- cesium auride oxide (Cs3AuO) (#221): ML-r2SCAN+rVV10 vibrational contribution to the free energy at 298 K -90 meV/atom
- NiMnSn2O6 (#148): ML-r²SCAN vibrational contribution to the free energy at 298 K 39 meV/atom
- CoMoF6 (#148): ML-r2SCAN+U vibrational contribution to the free energy at 298 K 18 meV/atom
- Zn4NiS5 (C2): ML-r²SCAN vibrational contribution to the free energy at 298 K -6 meV/atom
- LiTeSeCl (P21/c): ML-r2SCAN+rVV10 vibrational contribution to the free energy at 298 K -34 meV/atom
- In2GaSb3 (I-4m2): ML-r2SCAN+rVV10 vibrational contribution to the free energy at 298 K -50 meV/atom
- LiH2At (Cmcm): ML-r²SCAN vibrational contribution to the free energy at 298 K 62 meV/atom
- Na4Li6Cd5F20 (#62): ML-r²SCAN vibrational contribution to the free energy at 298 K 10 meV/atom
- SrRhSi (#129): ML-r²SCAN vibrational contribution to the free energy at 298 K -17 meV/atom
- Zr3Pd4Bi4 (I-42m): ML-r²SCAN vibrational contribution to the free energy at 298 K -41 meV/atom
- W2Cu5 (#127): ML-r²SCAN vibrational contribution to the free energy at 298 K -20 meV/atom
- Ca2PdBr6 (#14): ML-r2SCAN+rVV10 vibrational contribution to the free energy at 298 K -51 meV/atom
- ordered Hf0.875Ti0.125O2 (#119): ML-r²SCAN vibrational contribution to the free energy at 298 K 40 meV/atom
- Mn10In9Ge6 (Pmma): ML-r²SCAN vibrational contribution to the free energy at 298 K -35 meV/atom
- TeCl3 (#12): ML-r2SCAN+rVV10 vibrational contribution to the free energy at 298 K -44 meV/atom
- Ba2CaZrSe5 (#36): ML-r2SCAN+rVV10 vibrational contribution to the free energy at 298 K -45 meV/atom
- Sr2LiAgSe2F2 (P2): ML-r²SCAN vibrational contribution to the free energy at 298 K -26 meV/atom
- Pr2SiO4(CN2) (#2): ML-r²SCAN vibrational contribution to the free energy at 298 K 61 meV/atom
- Ba2BiScS5 (#36): ML-r2SCAN+rVV10 vibrational contribution to the free energy at 298 K -27 meV/atom
- Ba2Sr4NpO8 (#54): ML-r2SCAN+U vibrational contribution to the free energy at 298 K -2 meV/atom
- BiInSe3 (#62): ML-r2SCAN+rVV10 vibrational contribution to the free energy at 298 K -54 meV/atom
- BaFe2Ge2 (I4/mmm): ML-r²SCAN vibrational contribution to the free energy at 298 K -32 meV/atom
- Pd3As (#63): ML-r²SCAN vibrational contribution to the free energy at 298 K -39 meV/atom
- RaHfO3 (I4/mmm): ML-r²SCAN vibrational contribution to the free energy at 298 K 10 meV/atom